(0 1 0)-oriented Si2OAs2 surface (space group Ima2, no. 46) by ML-r2SCAN meta-GGA => E_vac − E_VBM 5.55 eV
KRaBiTeO6 (space group R-3m) by ML-DFT (PBEsol) => ΔE_f -1.66 eV atom⁻¹
Hf2Sc4Ge3 (space group I4/mcm) by ML-r2SCAN meta-GGA => intrinsic resistivity at 300 K 118 uOhm cm
PdGeAl (space group Pnma, no. 62) by ML-r2SCAN meta-GGA => plasma frequency 5.44 eV
a-SiO2-Y2O3-SrO (molar ratio 59.5:26.6:13.9) by ML-r²SCAN+rVV10 (remark: a learned potential made the glass) => formation energy -3.42 eV atom⁻¹
a-Se43Ge42Sb15 by ML-r²SCAN+D3 (remark: a learned potential made the glass) => formation energy -0.07 eV atom⁻¹
BrC4Si2H4Cl2 (space group C2/m, no. 12) by ML-r²SCAN+rVV10 => CBM effective mass 1.17 m₀
(01-13)-oriented ZrMnC2 surface (space group P-3m1, no. 164) by ML-r2SCAN meta-GGA => vacuum work function 3.65 eV
Na2ZnSnTe4 (space group I-4) by ML-r²SCAN+rVV10 => estimated energy band gap 1.38 eV
Pr4Lu4SnC7 (space group I213) by ML-HSE06 hybrid DFT (remark: 4f levels left out) => estimated energy band gap 0.72 eV
(2 1 1)-oriented S2I2 surface (space group Aea2, no. 41) by ML-r²SCAN+rVV10 => specific surface energy 0.16 J/m2
Ac4Zr3O12 (space group P-1, no. 2), migration of the O vacancy, ion charge: -2, path: the easiest by ML-HSE06 on a learned potential's paths => E_m 0.71 eV
Ni(001) on WC-ended W2C(110) (ζ-Fe2N structure) by ML-r²SCAN+rVV10 (remark: this method failed a lab check) => ideal work of separation (W_sep) 4.61 J/m2
(0 2 1)-oriented ScPdAl2 surface (space group Cmcm, no. 63) by ML-r2SCAN meta-GGA => vacuum work function 3.80 eV
interface of Al0.6875Ga0.3125As0.5625Sb0.4375 with Hg0.25Cd0.1875Mg0.5625S, pseudomorphic on InP(001) by ML-HSE06+SOC (remark: this method failed a lab check) => CBO (second layer − the first layer) -0.82 eV
BaAs2 (space group Pc, no. 7), Fe at the As position by ML-r²SCAN+rVV10 with HSE06 band edges (remark: further charges may be stable) => transition level ε(0/-1) measured from the VBM 0.54 eV
CuNbO3 (space group C2/m), S on O's site by ML-HSE06 hybrid DFT (remark: further charges may be stable) => transition level ε(+1/0) measured from the VBM 0.37 eV
RhMg5 (space group I4/mcm, no. 140) by ML-r2SCAN meta-GGA => ΔE_f -0.23 eV atom⁻¹
alpha-calcium orthosilicate (space group P-3m1, no. 164) by ML-r2SCAN meta-GGA => m_h* 3.02 m₀
Np2Sb3TeO8 (space group Cmc21), (110) surface by ML-r2SCAN meta-GGA => E_vac − E_VBM 4.82 eV
Na3GaCoO6 (space group P-1, no. 2) by ML-r2SCAN meta-GGA => CBM effective mass 8.7 m₀
FeGaS (space group P21/c, no. 14) by ML-r2SCAN meta-GGA => ΔE_f -0.29 eV atom⁻¹
crystalline V3Zr/amorphous Al2O3 by ML-r2SCAN meta-GGA (remark: a learned potential made the glass; this method failed a lab check) => effective work function (EWF) 3.57 eV
Ge15RhS32 (space group C2, no. 5) by ML-HSE06 hybrid DFT => ΔE_f -0.34 eV atom⁻¹
ZnGaF5 (space group C2/c) by ML-r2SCAN meta-GGA => r2SCAN-calculated ε_inf 2.24
BaCaNiF7 (space group P21/c, no. 14) by ML-r²SCAN+U and HSE06 => ε(0) 8.3
hexagonal Zr (10-10) on top of PbFCl-type NdSF (001) by ML-r²SCAN+rVV10 with HSE06 band edges (remark: this method failed a lab check; 4f levels left out) => n-type barrier height -0.29 eV
a-SnO2-WO3 (molar ratio 72:28) by ML-r²SCAN+rVV10 (remark: a learned potential made the glass) => formation energy -1.87 eV atom⁻¹
bilayer ScAgP2Te6 by ML-r²SCAN+rVV10 (remark: this method failed a lab check) => interfacial work of separation 0.283 J/m2
Ia-3 La2O3(110) on Fm-3m Cu(100), fit 4 by ML-r²SCAN+rVV10 (remark: this method failed a lab check) => separation work 1.15 J/m2
BaCoZr2N4 (space group P3, no. 143) by ML-r2SCAN meta-GGA => CBM effective mass 1.45 m₀
Pa3Si (space group Pm-3m, no. 221) by ML-DFT (PBEsol) => K_0 126 GPa